Estimates, from a fitted model

# ML-estimated polycrystalline Poisson's ratio; ML-estimated mean atomic volume [Å³]; ML-estimated Debye temperature Θ_D [kelvin]
Co₁₀Mo₂Sr | 0.29 13.16 380
Al₄B₃La₅O₂₀Sr₂ | 0.30 12.14 490
HoNbO₇Sm₂ | 0.27 13.59 440
C₇N₃P₄Ti₆ | 0.24 11.51 630
La₁.₀₂Ho₁.₉₈NbO₇ | 0.26 13.72 430
B₁₄H₈N₂Se₃ | 0.26 12.07 320
Y2Co [I4/mcm] | 0.38 24.2 200
Zr₀.₉₅Hf₀.₀₅C₀.₉₆ | 0.19 13.24 690